Surrogate-model predictions

Q: What does estimated DFT-HSE06 give for the complex formed by Ca substituting for Hf and Cd substituting for Hf in monoclinic HfO2 (remark: shallow levels aren't counted)?
A: The double acceptor level (-1/-2) above E_v is 1.23 eV.